Machine-learning estimates, not calculations

{"formula": "HfSiO4", "sg": "I41/amd", "case": "K in place of one Si atom beside F substituting for O", "xc": "ML-predicted HSE06", "remark": "shallow levels aren't counted", "ε(-2/-4) referenced to the valence band edge [eV]": 6.63}
{"formula": "bulk hexagonal BN", "case": "nearest-neighbor pair of Hf at a B site and a Hf atom occupying a B site", "xc": "ML-predicted HSE06", "binding energy (positive if they attract) (Hf_B(+1) + Hf_B(+1) → Hf_B–Hf_B(+2)) [eV]": -0.39}
{"formula": "alpha-Al2O3", "sg": "R-3c", "case": "one Sr atom in place of a host Al atom and the Ba-on-Al substitution side by side", "xc": "ML-predicted HSE06", "charge-conserving binding energy for Ba_Al(-1) + Sr_Al(-1) → Ba_Al–Sr_Al(-2) [eV]": 0.07}
{"formula": "β-Si3N4", "case": "nearest-neighbour configuration of a vacancy left by a missing Si atom and a single K interstitial", "xc": "ML-predicted HSE06", "remark": "shallow levels aren't counted", "0/-1 level relative to the VBM [eV]": 1.03}
{"formula": "monoclinic ZrO2", "case": "Ba on Zr's site next to P on O's site", "xc": "ML-HSE06", "remark": "shallow levels aren't counted", "transition level above valence band (+3/+1) [eV]": 2.76}
{"formula": "2H-WS2", "sg": "P63/mmc", "case": "fluorine substituting for sulfur paired with a niobium atom occupying a tungsten site", "xc": "ML-predicted HSE06", "binding energy (positive if they attract) (between neutral defects) [eV]": 1.61}
{"formula": "Hf0.5Zr0.5O2 in hafnia's polar orthorhombic form, with Hf and Zr in alternate (001) planes", "case": "substitutional W on the Hf site directly beside an extra Fe atom between lattice sites", "xc": "ML-HSE06", "binding energy when E_F lies at mid-gap [eV]": 0.02}
{"formula": "SiGe, ordered as zinc blende (the real alloy is random)", "case": "1NN complex of Al at a site normally held by Ge with a single Cu interstitial", "xc": "ML-HSE06", "binding energy of the neutral pair [eV]": 1.63}
{"formula": "monoclinic HfO2", "sg": "P21/c", "case": "F occupying one O site adjacent to C at an interstitial site", "xc": "surrogate HSE06", "complex binding energy, F_O(+1) + C_i(-2) → F_O–C_i(-1) [eV]": 0.98}
{"formula": "wurtzite AlN", "case": "diffusing O interstitials [+2]", "xc": "estimated HSE06", "migration barrier [eV]": 2.54}
{"formula": "beta-Ga2O3", "sg": "C2/m", "case": "La on Ga's site next to a vacancy of Ga", "xc": "estimated HSE06", "remark": "shallow levels aren't counted", "energy of the 0/-1 transition below the conduction band bottom [eV]": 2.45}
{"formula": "ZnO", "sg": "P63mc", "case": "interstitial Ru atom in charge state +2, wurtzite", "xc": "estimated r2SCAN", "kinetic barrier to long-range diffusion [eV]": 1.6}
{"formula": "low quartz (SiO2)", "case": "interstitial Cu and one Ge atom in place of a host Si atom on neighbouring sites", "xc": "estimated HSE06", "binding energy (positive if they attract) (Fermi level at the conduction band's bottom) [eV]": 1.17}
{"formula": "Sc2O3", "sg": "Ia-3", "case": "migration of interstitial Be, bixbyite, charge +2", "xc": "ML-r2SCAN", "migration barrier [eV]": 1.84}
{"formula": "zinc-blende GaAs", "sg": "F-43m", "case": "V_Ga-Co_i pair", "xc": "ML-predicted HSE06", "pair binding energy (v_Ga(-1) + Co_i(+1) → v_Ga–Co_i(0)) [eV]": 0.96}
{"formula": "wurtzite BeO", "case": "diffusing Ge interstitials [+4]", "xc": "surrogate r2SCAN", "migration enthalpy [eV]": 2.84}
{"formula": "α-GaN", "case": "complex of a single H interstitial and one Be atom in an interstitial position at nearest-neighbour separation", "xc": "surrogate HSE06", "binding energy of the +3 complex [eV]": -0.73}
{"formula": "diamond (C)", "case": "N_C-Ni_i pair", "xc": "surrogate HSE06", "remark": "shallow levels aren't counted", "+2/+1 transition level relative to the CBM (downward) [eV]": 4.94}
{"formula": "Si", "case": "complex formed by a vanadium interstitial defect and oxygen at a substitutional site", "xc": "estimated HSE06", "binding energy of the complex (positive if bound) for (O_{Si}-vanadium_{i})[0] formed from O_{Si}[0] + vanadium_{i}[0] [eV]": 2.24}
{"formula": "4H-SiC", "case": "V_C vacancy next to a Cr interstitial", "xc": "estimated HSE06", "remark": "shallow levels aren't counted", "(+2/+1) level measured from the valence band maximum [eV]": 0.9}
{"formula": "InGaZnO4", "sg": "P2/m", "case": "one Ag atom in place of a host Ga atom paired with substitutional Be on the Zn site at nearest-neighbour distance, an ordered alloy", "xc": "ML-estimated HSE06", "charge-neutral pair binding energy [eV]": 0.46}
{"formula": "In2O3", "sg": "Ia-3", "case": "interstitial B diffusion, bixbyite, charge -1", "xc": "ML-estimated HSE06", "hopping barrier for long-range diffusion [eV]": 1.79}
{"formula": "zinc-blende InP", "case": "first-neighbour pair formed by the Na_In substitutional defect and an empty P lattice site", "xc": "surrogate HSE06", "binding energy in the neutral charge state [eV]": 2.55}
{"formula": "romarchite (SnO)", "case": "complex of a F_O substitution and molybdenum replacing a tin atom", "xc": "surrogate HSE06", "neutral binding energy [eV]": 0.05}